Estimates for ideal, clean interfaces

- SrSnO3(010) deposited on ZnCr2O4(100): ML-estimated r²SCAN+rVV10 work of separation 2.38 J m⁻²
- P4/mmm TiAl(001) on I-4 ZnGa2Se4(100): ML-estimated r²SCAN+rVV10 (remark: this method failed a lab check: work of separation) work of separation 2.48 J m⁻²
- SrPd2(110) deposited on ScGe(010): ML-estimated r²SCAN+rVV10 work of separation 2.48 J m⁻²
- PdCoO2(01-12) deposited on RbLaO2(0001): ML-estimated r²SCAN+rVV10 (remark: this method failed a lab check: work of separation) work of separation 0.57 J m⁻²